PbTiO3/NaNbO3 heterojunction, coherently strained to (001)-oriented Ba0.5Pb0.5Zr0.5Ge0.5O3 by an ML model of a dielectric-dependent hybrid with spin–orbit coupling (remark: this method failed a lab check) → CBO (NaNbO3 − PbTiO3) -0.2 eV
Ag0.5K0.5NbO3/BiSc0.75Al0.25O3 heterojunction, coherently strained to (001)-oriented NaNbO3 by an ML model of a dielectric-dependent hybrid with spin–orbit coupling (remark: this method failed a lab check) → CBO (BiAl0.25Sc0.75O3 − K0.5Ag0.5NbO3) 1.3 eV
Sr0.5Ba0.5TiO3/Sr0.5Pb0.5Hf0.5Ti0.5O3 heterojunction, coherently strained to (001)-oriented KTaO3 by an ML model of a dielectric-dependent hybrid with spin–orbit coupling (remark: this method failed a lab check) → CBO (Sr0.5Pb0.5Hf0.5Ti0.5O3 − Ba0.5Sr0.5TiO3) 0.8 eV
PbTiO3/LaGa0.5Al0.5O3 heterojunction, coherently strained to (001)-oriented CaSnO3 by an ML model of a dielectric-dependent hybrid with spin–orbit coupling (remark: this method failed a lab check) → CBO (LaAl0.5Ga0.5O3 − PbTiO3) 2.1 eV
SrGe0.75Hf0.25O3/NaSbO3 heterojunction, coherently strained to (001)-oriented SrGeO3 by an ML model of a dielectric-dependent hybrid with spin–orbit coupling (remark: this method failed a lab check) → CBO (NaSbO3 − SrHf0.25Ge0.75O3) -1.9 eV
SrHf0.5Ge0.5O3/AgNbO3 on PbSn0.5Ti0.5O3(001) by an ML model of a dielectric-dependent hybrid with spin–orbit coupling (remark: this method failed a lab check) → CBO (AgNbO3 − SrHf0.5Ge0.5O3) -3.4 eV
β-Al0.75In0.5Ga0.75O3/β-Ga0.5Al1.5O3 heterojunction, coherently strained to (001)-oriented β-Al0.5Ga1.5O3 by an ML model of a dielectric-dependent hybrid with spin–orbit coupling (remark: this method failed a lab check) → CBO (β-Al1.5Ga0.5O3 − β-Al0.75In0.5Ga0.75O3) 1.3 eV
KSb0.75Ta0.25O3/KNb0.5Ta0.5O3 heterojunction, coherently strained to (001)-oriented KNbO3 by an ML model of a dielectric-dependent hybrid with spin–orbit coupling (remark: this method failed a lab check) → CBO (KTa0.5Nb0.5O3 − KTa0.25Sb0.75O3) 0.7 eV
β-Ga1.75In0.25O3/β-Ga1.5In0.5O3 heterojunction, coherently strained to (010)-oriented β-In0.25Ga1.75O3 by an ML model of a dielectric-dependent hybrid with spin–orbit coupling (remark: this method failed a lab check) → CBO (β-In0.5Ga1.5O3 − β-In0.25Ga1.75O3) -0.2 eV
CaZrO3/Pb0.5Ba0.5TiO3 heterojunction, coherently strained to (001)-oriented SrTiO3 by an ML model of a dielectric-dependent hybrid with spin–orbit coupling (remark: this method failed a lab check) → CBO (Ba0.5Pb0.5TiO3 − CaZrO3) -2.3 eV
SrHfO3/KSb0.5Nb0.5O3 heterojunction, coherently strained to (001)-oriented SrTiO3 by an ML model of a dielectric-dependent hybrid with spin–orbit coupling (remark: this method failed a lab check) → CBO (KNb0.5Sb0.5O3 − SrHfO3) -1.7 eV
KSb0.75Ta0.25O3/LaScO3 heterojunction, coherently strained to (001)-oriented SrHfO3 by an ML model of a dielectric-dependent hybrid with spin–orbit coupling (remark: this method failed a lab check) → CBO (LaScO3 − KTa0.25Sb0.75O3) 3.9 eV